ML-r2SCAN+rVV10 predicts that I4/mmm VNi3(101) on R-3c IrF3(11-20) (remark: this method failed a lab check) has a work of separation (WoS) of 4.2 J/m2.
ML-r2SCAN+rVV10 gives a Ti3Ge(101) [I-4]/Ti3Ge(110) [I-4] stack (remark: this method failed a lab check) a work of separation (WoS) of 3.9 J/m2.
ML-r2SCAN+rVV10 predicts that an YRh2(100) [Fd-3m]/PbS(111) [Fm-3m] stack (remark: this method failed a lab check) has a work of separation (WoS) of 2.3 J/m2.
ML-r2SCAN+rVV10 gives a Zr2Se(010) [Pnnm]/TiNb3O6(10-11) [R-3] stack (remark: this method failed a lab check) a work of separation (WoS) of 2.2 J/m2.
ML-r2SCAN+rVV10 gives a NbAs(001) [I41md]/Al2O3(0001) [R-3c] stack (remark: this method failed a lab check) a work of separation (WoS) of 1.9 J/m2.
ML-r2SCAN+rVV10 gives an AlN(10-10) [P63mc]/LaOS(110) [Cmce] stack (remark: this method failed a lab check) a work of separation (WoS) of 1.3 J/m2.
ML-r2SCAN+rVV10 predicts that a WSi2(110) [I4/mmm]/MoTe2(0001) [P63/mmc] stack (remark: this method failed a lab check) has a work of separation (WoS) of 0.9 J/m2.
ML-r2SCAN+rVV10 predicts that a MoTe2(001) [P21/m]/Bi2Te3(0001) [R-3m] stack (remark: this method failed a lab check) has a work of separation (WoS) of 0.3 J/m2.
ML-r2SCAN+rVV10 predicts that a PrCd(100) [Pm-3m]/SnSb2Te4(0001) [R-3m] stack (remark: this method failed a lab check) has a work of separation (WoS) of 2.3 J/m2.
ML-r2SCAN+rVV10 gives an AlF3(0001) [R-3c]/Bi2In4S9(001) [P21/m] stack (remark: this method failed a lab check) a work of separation (WoS) of 0.8 J/m2.
ML-r2SCAN+rVV10 gives an YF3(010) [Pnma]/LuRh2(110) [Fd-3m] stack (remark: this method failed a lab check) a work of separation (WoS) of 1.3 J/m2.
ML-r2SCAN+rVV10 gives a NbAs(001) [I41md]/NdSe(100) [Fm-3m] stack (remark: this method failed a lab check) a work of separation (WoS) of 2.2 J/m2.